Properties predicted by machine learning for possibly hypothetical materials (not calculations)

* SnMgCu2S4 (I-42m), Sb-on-Sn substitution (Sb_Sn): ML-r²SCAN with HSE06 band edges (remark: further charges may be stable) transition level above valence band (+1/0) 0.75 eV
* Ga2Y4O9(20-1) surface (P21/c): an ML model of the study of adsorption in HSE06+D4 (starting from r²SCAN's structures) adsorption energy of F by HSE06+D4 0.03 eV
* Hf3Ir–ZrO2 interface, with 7 O/nm² at the interface: ML-r2SCAN meta-GGA (remark: a learned potential made the glass) unrelaxed work of separation 3.90 J/m²
* melt-quenched amorphous Hf23.6B11.6O64.7: ML-r2SCAN meta-GGA (remark: a learned potential made the glass) static dielectric constant 13.9
* Al0.7Mg0.3O1.35/InSb interface: ML-r²SCAN with hybrid band edges (remark: a learned potential made the glass; this method failed a lab check) electron barrier 3.27 eV
* Co4U3B7(113) surface (Cmcm): an ML model of the study of adsorption in HSE06 (starting from r²SCAN's structures) adsorption energy of S by HSE06 -2.78 eV
* Sr3Cu2Sn3PPt4 (P-4m2): ML-r2SCAN meta-GGA plasma frequency 4.28 eV
* VAg2F6(011) surface (P21/c), from the bulk band edges: ML-HSE06 hybrid DFT ionization potential 7.87 eV
* junction between β-(AlxGa1−x)2O3 (x = 0.375) and β-Al1.25In0.5Ga0.25O3 grown on β-Al0.25In0.25Ga1.5O3(−201): an ML model of a dielectric-dependent hybrid with spin–orbit coupling (remark: this method failed a lab check) hole barrier from the first layer into the second -0.12 eV
* Zr (P63/mmc), germanium dissolved at low concentration: ML-r2SCAN meta-GGA heat of solution from its element -1.07 eV
* Fm-3m Pd(100) on I4mm BaSrTi2O6(100) [perovskite (110)]: ML-r²SCAN+rVV10 with HSE06 band edges (remark: this method failed a lab check) electron barrier 0.39 eV
* CoLiO2 (Pna21): ML-r²SCAN+U mean electron effective mass 10.4 electron masses